Estimates, from a fitted model

ML-estimated high-frequency dielectric constant:
CaCl1.9Br0.1 = 2.69
VIO = 5.2
Pb3CoNb2O9 = 6.0
Al0.64C0.13Ga0.161Sn0.069N = 4.15
TlAlS2 = 6.0
Al0.43In0.57N = 5.2
Al0.9In0.1N = 4.34
RbCoXe2F7 = 2.71